## Ru(0001) on YAlO3(010) (orthorhombic perovskite structure)
ML-r2SCAN+rVV10 with HSE06 band edges results
electron barrier height: 4.05 eV